RuB2/InAlAs2(001) was studied in ML-r2SCAN, where its interface energy per unit area equals 1.5 J/m².
Within ML-r2SCAN, rhombohedral Cu2Ir2Pd5Au [R-3m] is found to have an intraband plasma frequency of 4.9 eV.
monoclinic CaLa2PdO6 [P2_1/c] was studied in ML-PBE0, where its static dielectric constant ε0 equals 21.
Within ML-r2SCAN, an amorphous SiO2/HfO2 gate stack with 75% Rb–25% Zr oxide dipole layer (remark: a learned potential made the glass; this method failed a lab check; the HfO2 is largely crystalline) is found to have a threshold voltage shift of -1.63 V.
Ba3Cd6Hg3Se8S4 [Cmmm] was studied in ML-r2SCAN+rVV10, where its average LTC at room temperature excluding isotope scattering, from r2SCAN Boltzmann transport calculations equals 0.5 W/(m K).
tetragonal Ra3Er2O5Cl2 [I4/mmm] was studied in ML-r2SCAN, where its static dielectric constant ε0 equals 20.
Within ML-r2SCAN, monoclinic Rh4PtSb [C2/m] is found to have an incompressibility of 233 GPa.
Tb4Ge4TeSe9 [R3m] (temperature: 300) was studied in ML-r2SCAN+rVV10, where its average LTC at room temperature excluding isotope scattering, from r2SCAN Boltzmann transport calculations equals 1.4 W/(m K).
monoclinic Pb4Zr3TiO12 [Pm] was studied in ML-r2SCAN, where its static dielectric constant ε0 equals 69.
Within ML-r2SCAN, PtCuAuZn [Pmmm] is found to have an enthalpy of formation of -0.3 eV per atom.
C10H10N2O6In [C2/c] was studied in ML-HSE06, where its predicted bandgap energy equals 4.5 eV.
Within ML-GW (G0W0 from r2SCAN), cubic Li2Se [Fm-3m] is found to have a predicted bandgap energy of 5.1 eV.
A (20-3) slab of monoclinic Pd3Zn2 [P2_1/m] was studied in ML-r2SCAN, where its workfunction equals 4.7 eV.
Sc2Pt/CdS(10-10) was studied in ML-r2SCAN, where its interface energy per unit area equals -1.5 J/m².
Within ML-r2SCAN+rVV10, monoclinic LiZn2InSeS3 [P2/m] is found to have a predicted bandgap energy of 2.1 eV.
a-(HfO2)0.77(SrO)0.23 was studied in ML-r2SCAN+rVV10 (remark: a learned potential made the glass), where its density equals 8.2 g/cm³.
Within ML-r2SCAN, monoclinic Na3IrO6 [P2_1/c] is found to have a hole effective mass of 9 mₑ.
SrCdZnTeO6 [P21/c] was studied in ML-r2SCAN+rVV10, where its incompressibility equals 139 GPa.
Y and O on each other's sites in Y8O9 [R-3m] (charge: 0) was studied in ML-r2SCAN+rVV10, where its energy cost of swapping two nearby atoms equals 6.9 eV.
Within ML-r2SCAN, a (001) slab of monoclinic MgNb2O6 [C2/c] (from the bulk band edges) is found to have an E_vac − E_VBM of 7.8 eV.
The (100) surface of CoCr3Si8 [Pm-3m] was studied in ML-r2SCAN, where its workfunction equals 4.5 eV.
Within ML-r2SCAN, monoclinic MgW2Se2S2 [Pm] is found to have an enthalpy of formation of -0.9 eV per atom.
Within ML-r2SCAN, tetragonal ScGa3 [I4/mmm] is found to have a bulk resistivity at room temperature of 13 μΩ-cm.
Within ML-r2SCAN, V3S4 [C2/m] is found to have a direction-averaged coefficient of linear thermal expansion (CLTE) at room temperature of 11 ×10⁻⁶ K⁻¹.